However they are worded, all statements below give machine-learned estimates of the named method's results, not calculations or measurements. Some random noise has been added.

Modelling Sn (100) on rock salt-type ZrN (110) with 7.9e14 F atoms per square centimetre between them (remark: not checked against measurements) with surrogate r²SCAN, one finds that the relaxed work of separation (cost per unit area of detaching the film, with the impurity on the more favourable face) is 0.17 J m⁻².
The surrogate r2SCAN+rVV10 functional places the interfacial work of separation (both surfaces relaxed, impurity retained by the one that binds it more strongly) for the Os (0001)/β-YF3-type YF₃ (001) stack with 2.3 atoms of F per square nanometre between the layers (remark: this method failed a lab check: a work of adhesion's change between two substrates) at 0.97 J m⁻².
The neutral-interstitial binding energy for an interstitial O atom attached to a vacancy with one Se on neighbouring lattice sites in diamond-cubic Ge (Fd-3m), according to surrogate HSE06, is 1.92 eV.
This section concerns the Zn_i defect at the plane of contact between ScGe (CrB type) and Si (110) (remark: an idealized interface), whose solute segregation energy (energy with the dopant at its preferred interface site less that with it in the semiconductor) in surrogate r²SCAN is about -2.6 eV.
The surrogate r²SCAN prediction for the segregation energy (negative when the best interface site is more stable than a site inside the semiconductor) of an extra Sc atom between lattice sites where LaOs₂ meets Si (111) (remark: an idealized interface) is about -2.9 eV.
With the surrogate HSE06 functional, the binding energy (positive if they attract) (between neutral defects) for a Mo interstitial defect paired with a C atom occupying an O lattice site in baddeleyite (ZrO2) works out to about 5.3 eV.
This section concerns an overlayer of Ag (111) on Co2Si-type Ni₂Si (210) with an amount of F equivalent to 0.83 ML at the buried interface (remark: this method has passed no lab check, and failed one on pairs that react), whose relaxed separation work in surrogate r2SCAN+rVV10 is about 0.75 J m⁻².
Q: What is the surrogate HSE06 binding energy E$_b$ (energy released on pairing) for neutral defects for the Se$_{Si}$-Fe$_{Si}$ associate in zinc-blende SiGe (atomically ordered alloy)? A: about 1.7 eV.
With surrogate HSE06, the overall cluster binding energy (all species neutral, positive when more stable than the fully separated parts) for a monovacancy with one Sb and one Be substituted in its first shell in Ge is 2.3 eV.
Surrogate r²SCAN dopant segregation energy (positive if the dopant prefers the semiconductor interior to every interface site) for an interstitial Ti atom located at the Si (100)/a-Ho₂Si₂O₇ boundary (remark: an idealized interface; a learned potential made the glass): about -4.6 eV.
The value we adopt for the surrogate r²SCAN relaxed film-substrate work of separation of Ag (111) on CuAl2-type Ni₂B (112) with Cl at an areal density of 12.0 nm^-2 between them (remark: not checked against measurements) is about 1.5 J m⁻².
The surrogate r2SCAN+rVV10 number for the relaxed interfacial work of separation of an interface holding 3.2e14 H atoms per square centimetre between Al (111) and TiSi₂ (010) (C49 type) (remark: this method has passed no lab check, and failed one on pairs that react) is 2.2 J m⁻².
Note that the surrogate r²SCAN work of separation (relaxed, with the impurity staying on whichever surface gives the lower energy) for the Cu (111)-on-Co2Si-type Ni₂Si (210) interface carrying 11.3 O atoms per square nanometre (remark: not checked against measurements) is 0.9 J m⁻².
Note on Ag on Ge's site next to H on Ge's site in diamond-cubic Ge (Fd-3m): binding energy of the complex for neutral pair from neutral constituents (positive = bound) with surrogate HSE06 is about 1.5 eV.
The entry for IrGe on Si (111) with substitutional Bi at the interface (remark: an idealized interface) records the surrogate r²SCAN energy of segregation (dopant at the optimal interface site minus dopant in the semiconductor) as -0.2 eV.
In surrogate r²SCAN, the segregation energy associated with the N-on-Si substitution at the buried interface of a-Mg₀.₈Al₀.₂O₁.₁-covered Si (100) (remark: an idealized interface; a learned potential made the glass) is about -1.60 eV.
